Properties predicted by machine learning for materials that may not exist (not calculations):

With ML-r2SCAN+rVV10, we obtain for the (11-20) surface of Rb3BiPu3S8 (R-3m) a surface formation energy of 0.5 J/m^2.
With ML-DFT-r2SCAN, we obtain for the (11-2) face of La4Se3S2 (C2/m) an E_vac − E_F of 2.7 eV.
With ML-r2SCAN+U, we obtain for the Ca_Mn + Mn_Ca antisite pair in Ca2Mn3O8 (P-1) (charge: 0) an energy cost of swapping two nearby atoms of 3.7 eV.
With ML-evGW0, we obtain for Cs2AgF8 (C2/m) a predicted E_gap of 4.4 eV.
With ML-HSE06 + spin-orbit coupling, we obtain for the In0.1875Al0.75Ga0.0625As0.1875P0.8125/GaAs interface, coherently strained to (001)-oriented InP (remark: this method failed a lab check) a conduction band discontinuity ΔE_c (positive if higher in GaAs) of -0.2 eV.
With ML-DFT-r2SCAN, we obtain for the (100) face of CaMg2Rh2 (P4/mbm) a surface formation energy of 1.1 J/m^2.
Calculations on InLaSe3 (P21/m) with ML-r2SCAN+rVV10 (remark: without LO-TO splitting) yield a highest Γ-point phonon frequency of 235 cm^-1.
With ML-DFT-r2SCAN, we obtain for amorphous SiO2/HfO2 with an oxide layer of 50% Dy and 50% Lu (remark: a learned potential made the glass; this method failed a lab check; the HfO2 is largely crystalline) a change in threshold voltage of -0.31 V.